ML-r²SCAN predicts that Be7Si2O11 (C222) has a heat of formation of -2.93 eV/atom.
ML-r²SCAN+D4 predicts that LaTlO₂ (R3̄m) has a static εr of 33.0.
ML-r²SCAN with HSE06 band edges gives S vacancy in Cu2HfS3 (P31c) (in the growth that favours it most) (remark: further charges may be stable) an E_form (EF at midgap) of 2.38 eV.
ML-r²SCAN predicts that Pt₃Sn₂Ag₉F₂₅ (201) (Cmce) has an ionisation energy of 6.54 eV.
ML-HSE06 predicts that a N dopant on an O site in Ta₂Be₄O₉ (P2₁) (remark: further charges may be stable) has a charge-state transition level (+/0) referenced to the VBM of 1.46 eV.
ML-r²SCAN+rVV10 with HSE06 band edges gives orthorhombic RuAs₂(001) on an orthorhombic FeAs₂(101) substrate a valence band discontinuity ΔEv (positive if higher in the film) of 0.07 eV.
ML-r²SCAN predicts that crystalline Hf₃MoC₄ on top of amorphous ZrO₂, with 4.5 interfacial O atoms per nm² (remark: a learned potential made the glass) has an unrelaxed Wad of 4.08 J m⁻².
ML-r²SCAN+rVV10 with HSE06 band edges gives cubic PrH₂(111) on top of cubic K₂S(111) (remark: this method failed a lab check; 4f levels left out) an n-type barrier height of 0.36 eV.
ML-r²SCAN gives RuTi₇Mg₁₆O₃₂ (001) (C2) a surface formation energy of 1.25 J m⁻².
ML-r²SCAN predicts that Ni₂ZrEr₂ (P1̄) has a shear modulus of 23.5 GPa.
ML-r²SCAN+rVV10 predicts that bilayer TaSe3 (remark: this method failed a lab check) has an energy per unit area required to separate the layers of 0.381 J m⁻².
ML-r²SCAN gives SnIrCoCa (F4̄3m) a heat of formation of -0.18 eV/atom.
ML-HSE06 gives amorphous Ge17Sb12Te59Se12 (remark: a learned potential made the glass) an estimated band gap excluding tail states of 1.34 eV.
ML-r²SCAN predicts that CuV (001) (P4/nmm) has a surface formation energy of 2.03 J m⁻².
ML-r²SCAN predicts that KCN₄HO₅ (Pmm2) has a conduction-band effective mass of 9.9 mₑ.
ML-r²SCAN gives ZrInSc₂ZnN₅ (Cmcm) an estimated bandgap energy of 1.05 eV.
ML-GGA-PBEsol gives Sn₂NiSc₆ (P6̄2m) a resistivity ρ at 300 K of 71 μΩ-cm.
ML-r²SCAN with HSE06 band edges predicts that a La dopant on a Sr site in ordered Sr₀.₇₅Ca₀.₂₅O (Cmmm) (remark: further charges may be stable) has a charge-state transition level (+/0) referenced to the VBM of 4.81 eV.
ML-r²SCAN with HSE06's shift predicts that amorphous Si48Ti42Co10 oxide (remark: a learned potential made the glass; this method failed a lab check) has an estimated Tauc-plot optical bandgap of 4.45 eV.
ML-r²SCAN, quasi-harmonic to first order gives BeZrO3 (R-3c) a direction-averaged linear expansion coefficient αL(300 K) computed with the r2SCAN functional of 3.7 10⁻⁶/K.
ML-r²SCAN predicts that Pd₂Co₃Zn (0001) (R3m) has a surface formation energy of 1.33 J m⁻².
ML-r²SCAN+rVV10 with HSE06 band edges predicts that Pm-3n Nb3Te(111) on P21/c Ca3WO6(001), fit 2 (remark: this method failed a lab check) has an n-type barrier height of 0.51 eV.
ML-r²SCAN predicts that GaBe₂CuSe₄ (Cc) (temperature: 300) has a κL (avg., isotopically pure, 300 K, r2SCAN-BTE) of 13.9 W/(m K).
ML-r²SCAN gives AlCu₆GeWS₉ (Pmmm) an estimated bandgap energy of 0.00 eV.